Rough figures, taken from calculations and perturbed at random

{"compound": "baddeleyite-type HfO2", "system": "nearest-neighbour pair of substitutional Mg on the Hf site and the Li interstitial", "method": "approximate HSE06", "remark": "at or just beyond a band edge in HSE06", "-1/-2 charge-state transition energy above the VBM [eV]": 6.05}